| Formula | Symmetry | System | Theory | Remark | Result |
|---|---|---|---|---|---|
| glassy Y49S26Si16Sb9 | - | - | ML-r2SCAN | a learned potential made the glass | static dielectric constant ε_0 18.7 |
| LaGaO3 | C2/m | (010) surface, from the bulk band edges | ML-r2SCAN | - | ionization energy 5.69 eV |